# A fitted model's guesses for known or invented materials

Compound	Symmetry	Functional	IR intensity summed over all modes [km/mol]
Mg3InNiPSe4	P-1	ML-r²SCAN+rVV10 and r²SCAN	2641
CaCoF5	C2/c	ML-r²SCAN+U and HSE06	2531